Calculated results with some random noise added

We ran approximate HSE06 hybrid DFT on a magnesium–hafnium defect pair (Mg_Si–Hf_Si) in α-quartz silica and found that its pair binding energy (positive = bound) for Hf_Si^0 + Mg_Si^- → (Hf_Si–Mg_Si)^- is 0.76 eV.